Estimated by a model fitted to DFT

We ran estimated r²SCAN+rVV10 on Im-3m Mo(110) on P21/c Ag2SiS3(10-1) (remark: this method failed a lab check: work of separation) and found that its interface separation energy is 2.76 J m-2.
We ran estimated r²SCAN+rVV10 on a film of face-centered cubic Pd (110) on rhombohedral BiFeO$_{3}$ (11$\bar{2}$0) (remark: this method failed a lab check: work of separation) and found that its interface separation energy is 1.98 J m-2.
When a film of tetragonal WSi$_{2}$ (001) on cubic PbS (100) is calculated with estimated r²SCAN+rVV10 (remark: this method failed a lab check: work of separation), the interface separation energy is 1.22 J m-2.
When a film of face-centered cubic Au (111) on B2 YbIn (100) is calculated with estimated r²SCAN+rVV10, the interface separation energy is 2.74 J m-2.